## W$_{3}$Pd in contact with a-HfO$_{2}$, with 7 interfacial O atoms per nm²
ML-r2SCAN meta-GGA results
remark: a learned potential made the glass
unrelaxed work of separation: 2.51 J/m²

## NiPb in contact with a-ZrO$_{2}$
ML-r2SCAN meta-GGA results
remark: a learned potential made the glass
unrelaxed work of separation: 0.19 J/m²

## crystalline MgTa in contact with a-ZrO$_{2}$, with 7 interfacial O atoms per nm²
ML-r2SCAN meta-GGA results
remark: a learned potential made the glass
unrelaxed work of separation: 3.17 J/m²

## PtSn on amorphous SiO2
ML-r2SCAN meta-GGA results
remark: a learned potential made the glass
unrelaxed work of separation: 0.07 J/m²

## OsPt in contact with a-SiO$_{2}$
ML-r2SCAN meta-GGA results
remark: a learned potential made the glass
unrelaxed work of separation: 0.45 J/m²

## Os$_{3}$Lu in contact with a-ZrO$_{2}$, with 4.5 interfacial O atoms per nm²
ML-r2SCAN meta-GGA results
remark: a learned potential made the glass
unrelaxed work of separation: 3.88 J/m²

## crystalline V$_{3}$Ag in contact with a-ZrO$_{2}$, with 7 interfacial O atoms per nm²
ML-r2SCAN meta-GGA results
remark: a learned potential made the glass
unrelaxed work of separation: 2.77 J/m²

## Hf$_{3}$Ag in contact with a-ZrO$_{2}$
ML-r2SCAN meta-GGA results
remark: a learned potential made the glass
unrelaxed work of separation: 3.79 J/m²

## ScMn in contact with a-SiO$_{2}$
ML-r2SCAN meta-GGA results
remark: a learned potential made the glass
unrelaxed work of separation: 2.89 J/m²

## IrZn in contact with a-Al$_{2}$O$_{3}$, with 2 interfacial O atoms per nm²
ML-r2SCAN meta-GGA results
remark: a learned potential made the glass
unrelaxed work of separation: 1.89 J/m²

## LaW in contact with a-HfO$_{2}$
ML-r2SCAN meta-GGA results
remark: a learned potential made the glass
unrelaxed work of separation: 2.83 J/m²

## Mo3Ga on amorphous SiO2
ML-r2SCAN meta-GGA results
remark: a learned potential made the glass
unrelaxed work of separation: 0.64 J/m²

## crystalline Ru3W on amorphous HfO2 with 2 O/nm² between them
ML-r2SCAN meta-GGA results
remark: a learned potential made the glass
unrelaxed work of separation: 2.25 J/m²

## crystalline Nb$_{3}$Ta in contact with a-HfO$_{2}$, with 7 interfacial O atoms per nm²
ML-r2SCAN meta-GGA results
remark: a learned potential made the glass
unrelaxed work of separation: 2.69 J/m²

## crystalline AgCd in contact with a-Al$_{2}$O$_{3}$, with 7 interfacial O atoms per nm²
ML-r2SCAN meta-GGA results
remark: a learned potential made the glass
unrelaxed work of separation: 2.99 J/m²

## crystalline Mo$_{3}$AlC$_{4}$ in contact with a-HfO$_{2}$
ML-r2SCAN meta-GGA results
remark: a learned potential made the glass
unrelaxed work of separation: 1.96 J/m²

## In$_{3}$Re in contact with a-Al$_{2}$O$_{3}$
ML-r2SCAN meta-GGA results
remark: a learned potential made the glass
unrelaxed work of separation: 0.47 J/m²

## SrSn in contact with a-ZrO$_{2}$
ML-r2SCAN meta-GGA results
remark: a learned potential made the glass
unrelaxed work of separation: 2.06 J/m²

## Lu$_{3}$W in contact with a-SiO$_{2}$
ML-r2SCAN meta-GGA results
remark: a learned potential made the glass
unrelaxed work of separation: 3.20 J/m²

## Ba$_{3}$Hf in contact with a-ZrO$_{2}$
ML-r2SCAN meta-GGA results
remark: a learned potential made the glass
unrelaxed work of separation: 3.09 J/m²

## largely disordered Sc$_{3}$Ir in contact with a-Al$_{2}$O$_{3}$
ML-r2SCAN meta-GGA results
remark: a learned potential made the glass
unrelaxed work of separation: 4.26 J/m²

## crystalline Pd$_{3}$Nb in contact with a-Al$_{2}$O$_{3}$, with 4.5 interfacial O atoms per nm²
ML-r2SCAN meta-GGA results
remark: a learned potential made the glass
unrelaxed work of separation: 2.62 J/m²

## crystalline HfAlN$_{2}$ in contact with a-ZrO$_{2}$, with 4.5 interfacial O atoms per nm²
ML-r2SCAN meta-GGA results
remark: a learned potential made the glass
unrelaxed work of separation: 5.40 J/m²

## crystalline Ti3CuN4 on amorphous Al2O3
ML-r2SCAN meta-GGA results
remark: a learned potential made the glass
unrelaxed work of separation: 1.23 J/m²